Estimated by a model fitted to DFT

Crystal  Functional  Remark  Ideal work of separation [J m-2]
BaGeF6 (10-10) on a SiO2 (100) [I-42d] substrate  surrogate r2SCAN+rVV10  -  1.41
Ti3AlC (110) on a Rb2O (110) substrate  surrogate r2SCAN+rVV10  this method failed a lab check: work of separation  1.64
P63/mmc PdTe(0001) on P-3m1 MgI2(0001)  surrogate r2SCAN+rVV10  this method failed a lab check: work of separation  0.45
I4/mmm In(101) on Pnma SnS(100)  surrogate r2SCAN+rVV10  this method failed a lab check: work of separation  0.5
hexagonal NbN (10-10) on a ScAlN2 (010) [wurtzite (10-10)] substrate  surrogate r2SCAN+rVV10  this method failed a lab check: work of separation  2.18
TaSi2 (0001) on a HfTe3 (001) substrate  surrogate r2SCAN+rVV10  -  1.38
P63/mmc Ti2GaN(0001) on R-3m Sb2Te3(0001)  surrogate r2SCAN+rVV10  this method failed a lab check: work of separation  2.21
Nb3Sn (110) on a NdGaO3 (100) substrate  surrogate r2SCAN+rVV10  this method failed a lab check: work of separation  2.86